Typical ML-estimated stiffness coefficient C11 of LaN4Sn12: 98 GPa